Estimated by a model fitted to DFT

ML-HSE06 hybrid DFT predicts that the (K_In–S_P) defect complex in InP has a binding energy of the complex for K_In[0] + S_P[1+] -> (K_In–S_P)[1+] (positive = bound) of 0.59 eV.
ML-estimated HSE06 hybrid DFT predicts that the (K_Mg–Sr_Mg) defect complex in MgO (remark: shallow levels aren't counted) has a trap level Et − Ev (1−/0) of 0.84 eV.
ML-estimated HSE06 hybrid DFT predicts that the (Cl_N–Sr_B) defect complex in hexagonal BN has a binding energy of the complex for Cl_N[2+] + Sr_B[1+] -> (Cl_N–Sr_B)[3+] (positive = bound) of 0.94 eV.
estimated HSE06 hybrid DFT gives diffusion of zinc-site titanium via zinc vacancies in ZnTe (q = -1) a migration barrier of 1.59 eV.
estimated r2SCAN meta-GGA predicts that nitrogen hopping between interstitial positions in rhombohedral LiTaO₃ (q = +1) has a migration barrier of 1.28 eV.
estimated HSE06 hybrid DFT gives the (As_O–Ca_Zr) defect complex in zircon-type ZrSiO₄ (remark: shallow levels aren't counted) a trap level Et − Ev (0/1+) of 2.53 eV.
surrogate HSE06 hybrid DFT predicts that B on Si's site next to Pd on Si's site in diamond cubic Si [Fd-3m] (remark: shallow levels aren't counted) has a trap level Et − Ev (1−/0) of 0.7 eV.
surrogate HSE06 hybrid DFT gives the (F_O–Mg_Zr) defect complex in monoclinic HfZrO₄ [Pc] (compositionally ordered alloy) a binding energy of the complex for Fermi level at the host's own trapped hole's level (positive = bound) of 0.26 eV.
ML-estimated HSE06 hybrid DFT predicts that the (Ga_O–O_Zn) defect complex in ZnO has a binding energy of the complex for neutral defects (positive = bound) of 4.71 eV.
ML-estimated HSE06 hybrid DFT predicts that the (Ba_Zn–V_O) defect complex in monoclinic InGaZnO₄ [P2/m] (compositionally ordered alloy) has a binding energy of the complex for neutral defects (positive = bound) of 0.67 eV.
ML-estimated HSE06 hybrid DFT predicts that the (In_Zr–Y_Zr) defect complex in monoclinic ZrO₂ [P2₁/c] has a binding energy of the complex for In_Zr[0] + Y_Zr[0] -> (In_Zr–Y_Zr)[0] (positive = bound) of 1.16 eV.
estimated HSE06 hybrid DFT predicts that the (Ag_C–B_C) defect complex in cubic C [Fd3̄m] has a binding energy of the complex for Ag_C[2−] + B_C[1−] -> (Ag_C–B_C)[3−] (positive = bound) of -1.68 eV.
ML-predicted HSE06 hybrid DFT predicts that the (In_Al–Mn_Al) defect complex in AlN (remark: shallow levels aren't counted) has a trap level Et − Ev (0/1+) of 1.32 eV.
estimated r2SCAN meta-GGA predicts that fluorine hopping between interstitial positions in fluorite-type NiSi₂ has a migration barrier of 0.74 eV.
ML-estimated HSE06 hybrid DFT predicts that the (B_Ge–Crᵢ) defect complex in Ge has a binding energy of the complex for EF at the CBM (positive = bound) of 0.4 eV.
ML-HSE06 hybrid DFT predicts that the (Sc_Al–Naᵢ) defect complex in α-Al₂O₃ [R3̄c] has a binding energy of the complex for Sc_Al[1+] + Naᵢ[1+] -> (Sc_Al–Naᵢ)[2+] (positive = bound) of -0.08 eV.